Surrogate-model predictions

{"formula": "anatase TiO2", "case": "+3 state of interstitial Ni", "xc": "ML-predicted r2SCAN", "migration barrier [eV]": 0.83}
{"formula": "CdTe", "sg": "F-43m", "case": "Nb_Cd–V_Cd complex with charge -2, zinc-blende", "xc": "ML-r2SCAN", "hopping barrier for long-range diffusion [eV]": 1.39}
{"formula": "monoclinic HfO2", "case": "B on Hf's site next to interstitial N", "xc": "estimated HSE06", "binding energy in the neutral charge state [eV]": 3.67}
{"formula": "4H-SiC", "case": "Mn on the Si sublattice with a single Co interstitial as its nearest neighbour", "xc": "surrogate HSE06", "remark": "shallow levels aren't counted", "0/-1 charge-state transition energy above the VBM [eV]": 2.88}
{"formula": "rhombohedral LaAlO3", "case": "Fe substituting for Al next to interstitial Na", "xc": "estimated HSE06", "remark": "shallow levels aren't counted", "depth of the +2/+1 level below the CBM [eV]": 4.59}
{"formula": "hexagonal GaN", "case": "interstitial beryllium beside an extra, interstitial beryllium atom", "xc": "ML-HSE06", "binding energy of the complex formed via Be_i(+2) + Be_i(+2) + 3 e⁻ → Be_i–Be_i(+1) [eV]": -0.05}
{"formula": "diamond", "case": "As on the C sublattice in the first coordination shell of Ga substituting for C", "xc": "ML-HSE06", "binding energy with pair and constituents neutral [eV]": 3.94}
{"formula": "monoclinic ZrO2", "case": "interstitial O in the first coordination shell of Fe substituting for Zr", "xc": "surrogate HSE06", "remark": "shallow levels aren't counted", "E(+2/+1) − E_VBM [eV]": 0.79}
{"formula": "α-Al2O3", "case": "complex of substitutional La on the Al site and the K_i defect at nearest-neighbour separation", "xc": "ML-HSE06", "neutral complex dissociation energy [eV]": 0.44}
{"formula": "zinc-blende InP", "sg": "F-43m", "case": "Si at a site normally held by In and Sc substituting for In on neighbouring sites", "xc": "estimated HSE06", "energy lowering upon pairing, Sc_In(0) + Si_In(+1) → Sc_In–Si_In(+1) [eV]": -0.01}
{"formula": "zinc-blende SiGe", "case": "Zn on Ge's site next to interstitial H, an ordered alloy", "xc": "ML-estimated HSE06", "binding energy of the -1 complex [eV]": 1.21}
{"formula": "bixbyite In2O3", "case": "nearest-neighbour configuration of a single Cu interstitial and one Na atom in place of a host In atom", "xc": "ML-estimated HSE06", "neutral complex dissociation energy [eV]": 4.79}
{"formula": "zinc-blende GaP", "case": "complex of the V_P defect and the Se_P substitutional defect at nearest-neighbour separation", "xc": "ML-estimated HSE06", "remark": "shallow levels aren't counted", "(+2/0) level measured from the valence band maximum [eV]": 0.79}
{"formula": "zincite (ZnO)", "case": "1NN complex of a single Ni interstitial with the Ag-on-Zn substitution", "xc": "ML-predicted HSE06", "remark": "shallow levels aren't counted", "thermodynamic charge transition level (+1/0) from the valence band [eV]": 1.41}
{"formula": "zircon, ZrSiO4", "case": "extra F atom between lattice sites next to a single Ag atom replacing Si", "xc": "ML-estimated HSE06", "remark": "shallow levels aren't counted", "ε(-1/-2) above the valence band maximum [eV]": 1.83}
{"formula": "wurtzite BeO", "case": "La substituting Be and migrating via a Be vacancy with charge -1", "xc": "ML-r2SCAN", "long-range migration barrier [eV]": 2.59}
{"formula": "w-AlN", "case": "interstitial Na beside a Mn_i interstitial", "xc": "estimated HSE06", "binding energy associated with Mn_i(+1) + Na_i(+1) → Mn_i–Na_i(+2) [eV]": -0.22}
{"formula": "ZnTe", "case": "W(i) carrying total charge +4, zinc-blende", "xc": "ML-predicted r2SCAN", "diffusion barrier [eV]": 1.43}
{"formula": "β-Ga2O3", "case": "Te at an O site beside Mg in place of one Ga atom", "xc": "estimated HSE06", "remark": "shallow levels aren't counted", "transition level above valence band (+1/-1) [eV]": 2.16}
{"formula": "α-quartz SiO2", "case": "As_Si-Li_i pair", "xc": "ML-estimated HSE06", "E_B (neutral) [eV]": 4.89}
{"formula": "ZnS", "case": "Al_Zn with a neighbouring V_Zn carrying total charge -1, zinc-blende", "xc": "ML-r2SCAN", "migration barrier [eV]": 1.63}
{"formula": "diamond-cubic Ge", "sg": "Fd-3m", "case": "nearest-neighbor pair of a Cu_i interstitial and F in place of one Ge atom", "xc": "ML-estimated HSE06", "remark": "shallow levels aren't counted", "transition level above valence band (+1/0) [eV]": 0.24}
{"formula": "MgO", "case": "Co_int in charge state -1, rock-salt", "xc": "estimated HSE06", "kinetic barrier to long-range diffusion [eV]": 0.54}
{"formula": "2H-WS2", "sg": "P63/mmc", "case": "Ge on W's site next to interstitial vanadium (V, which isn't a vacancy)", "xc": "surrogate HSE", "binding energy (neutral defects, > 0 is attractive) [eV]": 3.27}